Predictions of a model fitted to DFT for known or invented materials

ML-r2SCANh, of the electrons alone, at long wavelengths gives hexagonal NaNbS₂ (No. 194) a birefringence of 1.404.
ML-HSE06, on the structure from r2SCAN+U, of the electrons alone, at long wavelengths gives Bi4SnSi5O18 (Pm) a birefringence of 0.060.
ML-r2SCAN and r2SCAN+rVV10 gives orthorhombic BaBAsS₄ (No. 62) a birefringence of 0.399.
ML-HSE06 predicts that orthorhombic Pb₅Hf₂Ti₃O₁₅ (No. 25) has a birefringence of 0.055.
ML-r2SCANh, of the electrons alone, at long wavelengths predicts that monoclinic Zn₂Sn₃O₈ (No. 12) has a birefringence of 0.128.
ML-r2SCAN predicts that hexagonal strontium oxychloride (Sr₄OCl₆) (No. 186) has a birefringence of 0.006.
ML-r2SCAN and HSE06 gives La6MoO12 (R-3) a birefringence of 0.041.
ML-HSE06 gives CdGeB2Se6 (P1) a birefringence of 0.127.